Compound & Symmetry & Case & Functional & Result \\
\hline
Hf4GaC2 & P63/mmc & - & ML-r2SCAN meta-GGA & bare plasma frequency ω$_{pl}$ 3.8 eV \\
SiMo4W3O16 & Ibam & at 300 K & ML-r2SCAN meta-GGA & lattice thermal conductivity κ$_{l}$ in the absence of isotopic disorder 15 W/mK \\